Approximate values from a learned model for real and hypothetical materials

compound  space group  method  B/G
Sc3TiGa3Co16Sn9  No. 146  ML-r²SCAN  1.87
KLi2Sb  No. 225  ML-r2SCAN+rVV10  1.37
LuPdSn  P-62m  ML-r²SCAN  2.30
Sr2RhIrGa  P3m1  ML-r²SCAN  2.42
SrCu6Al4  P321  ML-r²SCAN  2.11
Ba3Ca4O7  No. 71  ML-r²SCAN  1.85
Fe5Se6TeO24  P1  ML-r2SCAN+U  2.22
Sr2MgTiS5  No. 36  ML-r²SCAN  1.74
AlZnCo3B  No. 12  ML-r²SCAN  1.71
SnCu2  No. 74  ML-r²SCAN  2.79
Ru2C  No. 60  ML-r²SCAN  2.28
Ca6TbSi2Ge4  I4mm  ML-r²SCAN  1.39
NbGeNi  Cmcm  ML-r²SCAN  2.22
MgMn2  No. 227  ML-r²SCAN  1.174
Y7Hf7Al2Si4Ru17  No. 6  ML-r²SCAN  2.04
Ta2Mn3Ni  No. 194  ML-r²SCAN  1.37
Ba3LuRh2O9  Fmm2  ML-r²SCAN  2.08
Ti8Re3Bi12O46  R3  ML-r2SCAN+U  1.61
Zr3PdIr2Zn2Sb  Amm2  ML-r²SCAN  2.85
La3ZnAl  Cmcm  ML-r²SCAN  1.67
HoAl2Zn2Ge2Rh  No. 156  ML-r²SCAN  1.98
LiTmSn  P63mc  ML-r²SCAN  1.217
PdPtCu6  No. 123  ML-r²SCAN  3.25
AgV2Te4  No. 6  ML-r2SCAN+rVV10  2.68